Surrogate-model predictions for known or invented materials (not calculations)

compound  space group  method  transverse sound speed [km/s]
Y3IrPd2Rh3  P-62m  ML-r2SCAN  2.24
Ba5SrZn4  P4/mmm  ML-r2SCAN  1.67
Mn4InRu8Pt3  P21/c  ML-r2SCAN  3.01
LaSm3Cu16Ag3Pd  P3m1  ML-r2SCAN  2.00
C6H6LiNO4  P21/c  ML-r²SCAN+U  2.39
Ta6P7  R-3m  ML-r2SCAN  3.15
Cu3Cr3O8  R-3m  ML-r²SCAN+U  3.52
Ti3Zn3C  Fd-3m  ML-r2SCAN  4.01
La4Sb3Ge  P4/mmm  ML-r2SCAN  2.15
Ti3Zn3In3Ni4O18  P2/m  ML-r²SCAN+U  3.42
CrAu6Bi  P4/mmm  ML-r2SCAN  1.089
YIr2  Fd-3m  ML-r2SCAN  2.52
Cu2RuSe4  P-1  ML-r2SCAN  2.17
V2In5  P4/mbm  ML-r2SCAN  2.60
Y2Ni2Te  R-3m  ML-r2SCAN  2.24
Ba6La6AgPd2Au8  Pnma  ML-r2SCAN  1.24
Sr3Rh6Bi2Ga  P-4m2  ML-r2SCAN  2.04
Cr3AgSn4  P2/m  ML-r2SCAN  2.30
Ca3SnCoO6  C2/c  ML-r²SCAN+U  3.48
CaFe4O8  P-1  ML-r²SCAN+U  3.50
Cs6Cd2Cu3F16  Pm-3m  ML-r2SCAN  2.09
W(NH3)O3  P1  ML-r²SCAN+rVV10  2.01
ScCu6Si2  P4/mmm  ML-r2SCAN  2.77
Hf5Ni4Cr  P4/m  ML-r2SCAN  2.06
V4Al11  P-1  ML-r2SCAN  4.81
Sc2GeRh  Cmcm  ML-r2SCAN  2.83
LaNb2Ge2  P-3m1  ML-r2SCAN  2.79
ErPtGe  Pnma  ML-r2SCAN  2.18
SrHfRh2Ga2  P-3m1  ML-r2SCAN  1.84
In7Te10  P41212  ML-r²SCAN+rVV10  1.44
Pr2ZrS5  Pnma  ML-r2SCAN  2.92
GdZnAl  P63/mmc  ML-r2SCAN  2.87